Approximate values from a learned model (not simulated directly):

Rh4GeP (space group R-3m) | ML-r2SCAN | longitudinal sound velocity vL: 5.6 km/s
Ba2RaMgIrO6 (space group R-3c) | ML-r2SCAN shifted to the HSE06 gap | n at 589 nm: 1.7
CaSn5Te6 (space group C2/m) | ML-HSE06 | predicted smallest direct gap including spin–orbit coupling (SOC): 0.4 eV
FeSe2(001) covered by LuN(100) | ML-r2SCAN+rVV10 with HSE06 band edges | conduction band lineup (LuN measured from FeSe2): -0.7 eV
Sb(0001) bonded to Li2O(111) | ML-r2SCAN+rVV10 (remark: this method failed a lab check) | wetting angle: 95 deg
Zr2Co3P (space group P63/mmc) | ML-r2SCAN | magnitude of the spin polarisation P at the Fermi energy: 1 %
junction between In0.375Ga0.625As0.9375Sb0.0625 and In0.75Ga0.25P, (001) orientation, at the in-plane lattice constant of InP | ML-HSE06 with spin–orbit coupling | predicted Eg(In0.375Ga0.625As0.9375Sb0.0625): 0.53 eV
LiAl5Te8 (space group P-42m), at 300 K | ML-r2SCAN+rVV10 | κ_lat: 5 W/(m K)